Properties predicted by machine learning for real and hypothetical materials

compound	symmetry	case	method	remark	result
RbBS₃	P2₁/c	-	ML-r2SCAN	-	predicted bandgap 2.7 eV
C₄H₉NO₃	P2₁2₁2₁	-	ML-HSE06	-	formation energy -0.5 eV per atom
LaPt2 on BAs(001)	-	-	ML-r²SCAN with HSE06 band edges	this method failed a lab check	E_c − E_F at the interface 1.3 eV
Np₃RbO₉	Pm	-	ML-r²SCAN+U	-	electron effective mass 4 mₑ
PaInBa₂O₆	Fm3̄m	at 300 K	ML-r2SCAN	-	isotopically pure lattice thermal conductivity 4 W/(m K)
ScLu₄N₅	I4/m	-	ML-r2SCAN	-	hole effective mass 0.5 mₑ
MnCr₂Sc₂O₈	C2/m	-	ML-r2SCAN	-	predicted bandgap 0.7 eV
AlTlRbCsO₄	I4̄	-	ML-r2SCAN	-	compression modulus 58 GPa
Ga₃AuPd₄La₂	P4/mmm	-	ML-r2SCAN	-	formation energy -0.8 eV per atom
Bi6AsPS6	Fmm2	(010) surface	ML-r2SCAN	-	surface energy γ 0.3 J m-2
Pt₃Ru in contact with a-Al₂O₃, with 4.5 O/nm² at the interface	-	-	ML-r2SCAN	a learned potential made the glass; this method failed a lab check	Φ_m,eff 6.1 eV
Nd₄Se₄BrCl₃O₁₂	Pc	-	ML-r2SCAN	-	ε_∞ 3.7
RhSc₃Se₂	Immm	-	ML-r2SCAN	-	Drude plasma frequency 2.9 eV
Mg₂₀Zn₁₈Co₃Si₆Pt	P2/m	-	ML-r2SCAN	-	Drude plasma frequency 3.3 eV
CuAgAuZn2	Cmcm	-	ML-r2SCAN	-	formation energy -0.1 eV per atom
CaBSnN3	Cm	-	ML-HSE06	-	formation energy -0.6 eV per atom
CdCuAgSiSe₄	I4̄	Ge on the Se site	ML-r²SCAN with HSE06 band edges	further charges may be stable	ε(0/+) − E_v 0.3 eV
PtCuPS₂	Cmc2₁	-	ML-r2SCAN	-	hole effective mass 0.5 mₑ
non-crystalline As₃₅Sb₁₄S₅₁	-	-	ML-r2SCAN	a learned potential made the glass	static dielectric constant 13
TcMoThGe₂	I4̄m2	-	ML-r2SCAN	-	Drude plasma frequency 3.3 eV
Pd2SnP	Pbca	(010) surface	ML-BEEF-vdW, on RPBE's structures	-	ΔE_CH₃* (BEEF-vdW) 0.5 eV
GaRh₄Sc₃	R3̄m	(101̄1) slab	ML-r2SCAN	-	work function 3.6 eV
SnPtO	P4/nmm	(001) slab	ML-r2SCAN	-	work function 4.8 eV
ZnNa₂GeTe₄	I4̄2m	(001) slab	ML-r²SCAN+rVV10	-	ionization potential (IP) 4.3 eV